About these data: all values are estimated by a machine-learned model of the named method and are neither calculated nor measured. Some random noise has been added.

Surrogate r2SCAN+rVV10 puts the relaxed separation energy per unit area for B-ended AlB2(0001) (aluminium diboride structure) covered first with 5.4e14 F atoms per square centimetre and then with Al(001) (remark: this method has passed no lab check, and failed one on pairs that react) at about 1.95 J/m².
The surrogate r2SCAN functional places the solute segregation energy (energy with the dopant at its preferred interface site less that with it in the semiconductor) for Sc at an interstitial site at the boundary between Si(111) and a film of HfRh (remark: an idealized interface) at about -3.0 eV.
If you need the minimum segregation energy (interface minus semiconductor interior, at the most favourable site) for one N atom in an interstitial position in the interfacial region of PtGa2/Ge(111) (remark: an idealized interface), surrogate r2SCAN gives -0.63 eV.
Our surrogate r2SCAN estimate of the relaxed separation energy per unit area for a layer of V(110) on a substrate of V-ended 211 MAX-type V2AlC(0001) with a sheet density of 5.2e14 O atoms per cm² sandwiched between them (remark: not checked against measurements) is 4.12 J/m².
Density functional theory with surrogate HSE06 puts the full dissociation energy (cost of separating the cluster into a vacancy and individual dopants, all neutral) for a complex of one vacancy and one Se and three C on adjoining lattice sites in Ge (Fd-3m) at 3.1 eV.
For the complex formed when Na at an interstitial site joins the vacancy-dopant cluster Te4V in Si (Fd-3m), the surrogate HSE06 interstitial trapping energy (energy before capture minus energy after, neutral charge states throughout) is about 0.6 eV.
When an interface holding 5.1 atoms/nm² of N between NiAl(110) and FeB-type TiB(210) (remark: this method has passed no lab check, and failed one on pairs that react) is treated with surrogate r2SCAN+rVV10, the relaxed work of separation is about 2.0 J/m².
For reference, the surrogate r2SCAN+rVV10 relaxed work of separation for the NiAl(110)/Mo5Si3(101) (W5Si3 structure) stack with a sheet density of 1.3e15 O atoms per cm² between the layers (remark: this method has passed no lab check, and failed one on pairs that react) is 1.88 J/m2.
The surrogate r2SCAN+rVV10 result for the relaxed work of separation (cost per unit area of detaching the film, with the impurity on the more favourable face) of Rh(001) on spinel-type ZnAl2O4(001) with H at 4.6 atoms per nm² trapped beneath the film (remark: this method failed a lab check: a work of adhesion's change between two substrates) is about 1.2 J/m2.
Surrogate HSE06 neutral-pair binding energy (positive when the pair is more stable than its separate neutral parts) for rock-salt MgO containing the V_Mg defect and substitutional Hf on the Mg site as nearest neighbours: 6.26 eV.
When TiN(001)/B-ended MgB2(0001) (aluminium diboride structure) with O impurities at 9.2e14 cm⁻² between film and substrate (remark: not checked against measurements) is treated with surrogate r2SCAN, the relaxed film-substrate work of separation is about 1.09 J/m².
If surrogate HSE06 is used for a pair of adjacent defects in bulk 2H-WSe2 comprising substitutional Te on the Se site and Cl occupying one Se site (remark: all defects neutral), the resulting defect-defect binding energy is 0.21 eV.
This section concerns ScSi (CrB type) on Ge(001) with Co at an interstitial site at the interface (remark: an idealized interface), whose solute segregation energy (energy with the dopant at its preferred interface site less that with it in the semiconductor) in surrogate r2SCAN is -1.9 eV.
Surrogate HSE06 puts the interstitial trapping energy (energy before capture minus energy after, neutral charge states throughout) for the Al interstitial trapped by a vacancy with four N on neighbouring lattice sites in Si (Fd-3m) at 1.4 eV.
Q: What is the surrogate HSE06 complex binding energy (sum of the two neutral formation energies minus that of the neutral pair) for ZrSiO4 (I41/amd) containing substitutional Ge on the Si site and a single Se atom replacing O as nearest neighbours? A: 0.61 eV.
